# Learned estimates of DFT results for materials that may not exist (not calculations)

We ran ML-r2SCAN on Cu$_{2}$Fe$_{2}$SiO$_{6}$ (Cc) (evaluated at temperature T = 300 K) and found that its median free path (heat carriers) is 16.5 nm.

When BaLa$_{2}$Cr$_{2}$S$_{7}$ (I4/mmm) (evaluated at temperature T = 300 K) is calculated with ML-r2SCAN+U, the median free path (heat carriers) is 14.8 nm.